Estimates for ideal, clean interfaces

When Pm-3m Ti3AlC(100) on C2/m CuNbO3(110) is calculated with ML-predicted r2SCAN+rVV10 (remark: this method failed a lab check: work of separation), the work of separation is 2.63 J/m². We ran ML-predicted r2SCAN+rVV10 on cubic HfRu(100) covered by tetragonal Zr3Te(100) and found that its work of separation is 4.37 J/m². When P-3m1 SrZn2As2(0001) on P-3m1 BaMg2Bi2(0001) is calculated with ML-predicted r2SCAN+rVV10, the work of separation is 0.93 J/m². When tetragonal MoO2(100) covered by B2 ErMg(110) is calculated with ML-predicted r2SCAN+rVV10, the work of separation is 3.67 J/m².